Surrogate-model predictions

formula  theory  remark  work of separation W_sep [J/m2]
post-perovskite CaPtO3 (001)/orthorhombic SiS2 (110) stack  ML-predicted r2SCAN+rVV10  -  0.37
P63/mmc Dy(10-10) on Pnma Ni2Si(101)  ML-predicted r2SCAN+rVV10  -  3.63
Cmcm Pd3S(110) on P63/mcm Hf5Ge3(10-10)  ML-predicted r2SCAN+rVV10  -  4.25
P-6m2 WC(10-10) on P-4m2 AlInP2(001) [zincblende (100)]  ML-predicted r2SCAN+rVV10  this method failed a lab check: work of separation  1.29
tetragonal ZrAl3 (001)/cubic YMg (100) stack  ML-predicted r2SCAN+rVV10  -  2.69
tetragonal Mo5Ge3 (100)/SiO2 (001) [I-42d] stack  ML-predicted r2SCAN+rVV10  this method failed a lab check: work of separation  1.99
tetragonal TeO2 (100)/trigonal SnSe2 (0001) stack  ML-predicted r2SCAN+rVV10  -  0.21
orthorhombic Sr3GeO (010)/tetragonal Ba2OTe (001) stack  ML-predicted r2SCAN+rVV10  -  0.67